Estimates from a network trained on simulations for possibly hypothetical materials (not calculations):

| Crystal | Space group | Functional | Room-temperature resistivity [micro-ohm cm] |
|---|---|---|---|
| CaRh4As2 | P4_2/mnm | ML-PBEsol + SOC | 43.0 |
| Li2CoN | R-3 | ML-r2SCAN | 25.5 |
| W2ReRh3 | P2/c | ML-r2SCAN | 14.2 |
| Hf2Be2C3 | R-3m | ML-r2SCAN | 15.5 |
| ScTa3Ti9Nb3In8 | P-3m1 | ML-r2SCAN | 115 |
| Ba3Pd2Sm2 | R-3m | ML-PBEsol | 81 |
| SrLa3Co4As4H4 | P4/nmm | ML-r2SCAN | 48 |
| YPt2Ge | P6_222 | ML-r2SCAN | 70 |
| Sc5SnSe4 | I4/m | ML-r2SCAN | 34.3 |
| Mn3V4CrInRu | I-4m2 | ML-PBEsol | 47 |
| NaCa3Zr4N8 | R-3m | ML-PBEsol | 67 |
| PuB2C | R-3m | ML-PBEsol + SOC | 80 |